Surrogate-model predictions

According to surrogate HSE06, a complex of substitutional tantalum on the cadmium site and substitutional gallium on the cadmium site (Ta_Cd–Ga_Cd) in cubic CdTe has an Eb (energy cost of separating the pair) for (Ga_Cd-Ta_Cd)^{2+} from Ga_Cd^{+} + Ta_Cd^{+} of -0.19 eV.